Surrogate-model predictions

compound, functional, remark, work of interfacial separation [J/m^2]
cubic Nb3Sn (100) on ferroelectric orthorhombic ZrO2 (100), ML-r2SCAN+rVV10, this method failed a lab check: work of separation, 2.43